Values estimated by a neural network for real and hypothetical materials

an ML model of the study of a defect (r²SCAN, against HSE06's band edges) predicts that Cu on Zn's site in Zn3TeS2 (Cc) (remark: further charges may be stable) has a defect's formation energy in mid-gap, under the growth that favours it of 0.1 eV.
ML-r²SCAN+rVV10 with HSE06 band edges gives As vacancy in Ba4As2S (I4/mmm) (in the growth that favours it most) (remark: further charges may be stable) a formation energy with Fermi level in mid gap of 0.0 eV.
ML-r²SCAN+rVV10 with HSE06 band edges gives the W(Nb) defect in Cu3NbTe4 (P-43m) (in the growth that favours it most) (remark: further charges may be stable) a formation energy with Fermi level in mid gap of 0.3 eV.
ML-r²SCAN with HSE06 band edges gives Se vacancy in LiScSe2 (I-42d) (in the growth that favours it most) (remark: further charges may be stable) a formation energy with Fermi level in mid gap of 1.9 eV.
ML-r²SCAN with HSE06 band edges gives interstitial H in Ta2O5 (Cm) (in the growth that favours it most) (remark: further charges may be stable) a formation energy with Fermi level in mid gap of 0.1 eV.
ML-r²SCAN with HSE06 band edges gives the Rh(Sr) defect in Sr2In2O5 (Ima2) (in the growth that favours it most) (remark: further charges may be stable) a formation energy with Fermi level in mid gap of 1.8 eV.
ML-r²SCAN+rVV10 with HSE06 band edges gives Mn on S's site in Cu3MnS4 (P-43m) (in the growth that favours it most) (remark: further charges may be stable) a formation energy with Fermi level in mid gap of 2.4 eV.
ML-r²SCAN with HSE06 band edges gives Mg on Al's site in CaAl4O7 (C2/c) (in the growth that favours it most) (remark: further charges may be stable) a formation energy with Fermi level in mid gap of 0.7 eV.
ML-r²SCAN with HSE06 band edges gives the Cd(Sb) defect in AlSb (aluminum antimonide) (Pbam) (in the growth that favours it most) (remark: further charges may be stable) a formation energy with Fermi level in mid gap of 2.1 eV.
an ML model of the study of a defect (r²SCAN, against HSE06's band edges, with one trapped carrier's self-interaction removed) predicts that Fe on Ge's site in Zn2GeO4 (Pbca) (remark: further charges may be stable) has a defect's formation energy in mid-gap, under the growth that favours it of 1.1 eV.
an ML model of the study of a defect (r²SCAN+rVV10, against HSE06's band edges, with one trapped carrier's self-interaction removed) gives Mn on Mg's site in MgCaTe2 (P-4m2) (remark: further charges may be stable) a defect's formation energy in mid-gap, under the growth that favours it of 0.0 eV.
ML-r²SCAN+rVV10 with HSE06 band edges gives the Sb(Sn) defect in La3CuSnSe7 (P63) (in the growth that favours it most) (remark: further charges may be stable) a formation energy with Fermi level in mid gap of 0.6 eV.